Estimates, from a fitted model

For each compound: ML-estimated second-order elastic constant C11 [GPa]; ML-estimated shear modulus [GPa]; ML-estimated highest zone-centre phonon frequency [cm⁻¹]; ML-estimated formation enthalpy [eV/atom]
CaNb5Ga3Pb3O21 = 162 51 915 -2.46
CdCu (No. 221) = 109 29.1 163 -0.04
Tb2Zr2O7 (No. 227) = 310 91 772 -3.84
Fe0.1Mn0.9 = 159 71 299 -0.06
LaFe0.1Al0.9O3 (R-3c) = 325 104 755 -3.61
Cl0.76Ti0.24 = 29.6 10.2 376 -1.87
CdBi = 56 13.2 110 0.01
Mn0.25Ni1.75 = 236 85 299 -0.10
Tm0.95Pr0.05 (P63/mmc) = 84 28.3 141 -0.09
Cd2Si0.95C0.05 = 107 32.6 271 0.06
Sr0.996Mo0.004O = 176 59 230 -3.06
ZrSn3I16 = 16.4 5.6 225 -0.53
ZnRu3O7 = 296 63 760 -1.22
In4GaN5 = 239 65 651 -0.20
SbPb = 95 21.1 73.0 -0.10
Nd0.98Y0.02 = 54 15.9 120 -0.05